Machine-learning estimates, not calculations

AgAlTe<sub>2</sub>(110)/Cs<sub>2</sub>PbCl<sub>6</sub>(100) stack | ML-predicted r²SCAN+rVV10 | interface separation energy: 0.2 J/m2
rhombohedral GeTe(11-20)/InNbO<sub>4</sub>(110) stack | ML-predicted r²SCAN+rVV10 | interface separation energy: 0.7 J/m2
Fm-3m ZrC(100) on Pm-3m SrTiO3(110) | ML-predicted r²SCAN+rVV10 (remark: this method failed a lab check: work of separation) | interface separation energy: 1.4 J/m2
TiB(001)/MnBi(10-10) stack | ML-predicted r²SCAN+rVV10 | interface separation energy: 2.5 J/m2
Cu<sub>3</sub>Sn(100)/trigonal SiO<sub>2</sub>(10-10) stack | ML-predicted r²SCAN+rVV10 (remark: this method failed a lab check: work of separation) | interface separation energy: 1.7 J/m2
Ti<sub>2</sub>O(10-10)/MgO(100) stack | ML-predicted r²SCAN+rVV10 (remark: this method failed a lab check: work of separation) | interface separation energy: 1.8 J/m2
CuPd(110)/BeAl<sub>2</sub>O<sub>4</sub>(101) | ML-predicted r²SCAN+rVV10 (remark: this method failed a lab check: a work of adhesion's change between two substrates) | work of interfacial separation per unit area: 1.3 J/m2
CuAu(101)/PdSi(111) | ML-predicted r²SCAN+rVV10 (remark: this method has passed no lab check, and failed one on pairs that react) | work of interfacial separation per unit area: 2.2 J/m2
HoTl(110)/LiAlGe(110) stack | ML-predicted r²SCAN+rVV10 (remark: this method failed a lab check: work of separation) | interface separation energy: 1.5 J/m2
SrPd<sub>2</sub>(100)/Sr<sub>2</sub>Nb<sub>2</sub>O<sub>7</sub>(010) stack | ML-predicted r²SCAN+rVV10 (remark: this method failed a lab check: work of separation) | interface separation energy: 1 J/m2
Sr(001) on HfGeO4(112) (scheelite structure) | ML-predicted r²SCAN+rVV10 (remark: this method failed a lab check: a work of adhesion's change between two substrates) | work of interfacial separation per unit area: 2.4 J/m2
InGaAs<sub>2</sub>(100) [zincblende (110)]/Ca<sub>2</sub>Nb<sub>2</sub>O<sub>7</sub>(110) stack | ML-predicted r²SCAN+rVV10 | interface separation energy: 0.5 J/m2
Ni<sub>3</sub>N(11-21)/MgTe<sub>2</sub>O<sub>5</sub>(001) stack | ML-predicted r²SCAN+rVV10 (remark: this method failed a lab check: work of separation) | interface separation energy: 0.7 J/m2
Ni<sub>3</sub>C(10-14)/TbTe(100) stack | ML-predicted r²SCAN+rVV10 | interface separation energy: 2.4 J/m2
YAlO<sub>3</sub>(001)/BaAu<sub>2</sub>P<sub>4</sub>(001) stack | ML-predicted r²SCAN+rVV10 | interface separation energy: 0.8 J/m2
I4/mcm Ir3Si(110) on Pm-3m YPd3(110) | ML-predicted r²SCAN+rVV10 | interface separation energy: 4 J/m2
HoTl(111)/CaCd<sub>2</sub>As<sub>2</sub>(0001) stack | ML-predicted r²SCAN+rVV10 (remark: this method failed a lab check: work of separation) | interface separation energy: 1.6 J/m2
TiRu(110)/MgRh<sub>2</sub>O<sub>4</sub>(110) stack | ML-predicted r²SCAN+rVV10 (remark: this method failed a lab check: work of separation) | interface separation energy: 4.8 J/m2
P21/m ZrTe3(001) on Pbcn FeAl3Si2(001) | ML-predicted r²SCAN+rVV10 | interface separation energy: 1 J/m2
CuS<sub>2</sub>(110)/Gd<sub>3</sub>BiO<sub>3</sub>(100) stack | ML-predicted r²SCAN+rVV10 (remark: this method failed a lab check: work of separation) | interface separation energy: 1.9 J/m2
Nb<sub>5</sub>N<sub>6</sub>(0001)/BaI<sub>2</sub>(001) stack | ML-predicted r²SCAN+rVV10 (remark: this method failed a lab check: work of separation) | interface separation energy: 1 J/m2
Fm-3m CaO(100) on P-421m BaSe3(001) | ML-predicted r²SCAN+rVV10 | interface separation energy: 0.4 J/m2
CaTi<sub>2</sub>O<sub>4</sub>(021)/hexagonal Co(0001) stack | ML-predicted r²SCAN+rVV10 | interface separation energy: 3.5 J/m2
I4/mmm In(001) on P-3m1 BaMg2Sb2(0001) | ML-predicted r²SCAN+rVV10 (remark: this method failed a lab check: work of separation) | interface separation energy: 0.7 J/m2